Surrogate-model predictions

{"formula": "hexagonal cadmium (10-10) grown on rock-salt erbium arsenide (100)", "xc": "ML-r2SCAN+rVV10", "work of separation [J/m²]": 1.05}